Fe2RhBO6 (space group P212121)
functional: ML-r²SCAN+U
predicted bandgap energy: 1.44 eV

Ag1 I6 Na5 (space group #12)
functional: ML-r²SCAN+rVV10
modulus of rigidity: 10.2 GPa